Surrogate-model predictions

Q: What does ML-estimated HSE06 give for the Re-on-C substitution and Si on the C sublattice side by side in C (Fd-3m)?
A: The stabilization energy of the pair in Re_C(-1) + Si_C(0) → Re_C–Si_C(-1) is -0.15 eV.

Task: estimate the ML-estimated HSE06 hybrid DFT result for the complex formed by a boron-for-silicon substitution and a vanadium-for-carbon substitution in 4H-carborundum (P6_3mc).
Answer: binding energy Eb (Fermi energy at mid-gap, isolated defects minus complex) 1.89 eV

Q: What does ML-estimated HSE06 give for Re occupying one Hf site with the C_i defect as its nearest neighbour in monoclinic HfO2 (remark: shallow levels aren't counted)?
A: The +2/+1 thermodynamic level (from VBM) is 2.61 eV.

Q: What does ML-r2SCAN give for vacancy-mediated phosphorus diffusion in AlN (P63mc) (wurtzite, on N's site, paired with a vacancy of N, charge -1)?
A: The activation energy for migration is 4.94 eV.